Pu2MgV15CdO44 [P-1], (02-3) facet, from the bulk band edges | ML-r2SCAN+U | ionization potential (IP) 8.20 eV
YB3O6 [P1], (001) surface, from the bulk band edges | ML-r²SCAN | ionization potential (IP) 7.46 eV
Ba2As2O2S3 [C2/m], (001) surface, from the bulk band edges | ML-HSE | ionization potential (IP) 5.26 eV
SrZrO3 [R3c], (11-20) facet, from the bulk band edges | ML-HSE | ionization potential (IP) 7.24 eV
Mg2NiO3 [P6_3/mmc], (11-20) facet, from the bulk band edges | ML-r2SCAN+U | ionization potential (IP) 5.39 eV
NiAu2F8 [C2/m], (100) facet, from the bulk band edges | ML-r2SCAN+rVV10 | ionization potential (IP) 8.89 eV
ScGeSe3 [R-3], (0001) facet, from the bulk band edges | ML-r2SCAN+rVV10 | ionization potential (IP) 6.30 eV
MgAl2SiAs4 [Pmc2_1], (010) facet, from the bulk band edges | ML-r²SCAN | ionization potential (IP) 5.27 eV
Tl2Ti2O7 [P4_32_12], (001) facet, from the bulk band edges | ML-HSE | ionization potential (IP) 7.56 eV
C2H6ONCl [P2_1/m], (10-1) facet, from the bulk band edges | ML-HSE | ionization potential (IP) 7.30 eV
Y2VO4(PO4) [I-4m2], (112) facet, from the bulk band edges | ML-r²SCAN | ionization potential (IP) 7.88 eV
SrCaSnTe4 [P21/m], (001) surface, from the bulk band edges | ML-HSE | ionization potential (IP) 3.79 eV
Ba5Hf4S13 [I4/mmm], (100) facet, from the bulk band edges | ML-r2SCAN+rVV10 | ionization potential (IP) 4.98 eV
Be5Si2N6 [C2/c], (102) facet, from the bulk band edges | ML-r²SCAN | ionization potential (IP) 5.98 eV
Sr2Mg4Zr3Te4S8 [P-3], (11-20) facet, from the bulk band edges | ML-r2SCAN+rVV10 | ionization potential (IP) 5.21 eV
Al4Ga2As3P3 [P2/c], (010) facet, from the bulk band edges | ML-r²SCAN | ionization potential (IP) 5.49 eV